Neural-network predictions for known or invented materials (not calculations).

ML-RPBE run on Lu3Cu2 (space group P4/mbm), (211) surface finished: nitrogen adsorption energy calculated with the RPBE functional = -2.57 eV
ML-r²SCAN run on TiSn2O6 (space group #136), (100) surface finished: energy of oxygen adsorption with the regularized-restored SCAN (r²SCAN) functional = 3.16 eV
ML-RPBE run on HfW4C5 (space group #194), (10-12) surface finished: hydrogen adsorption energy calculated with the RPBE functional = -0.86 eV
ML-RPBE run on Sr2Ti6Si3Ge12 (space group #140), (112) surface finished: E_ads of OH (RPBE) = -1.29 eV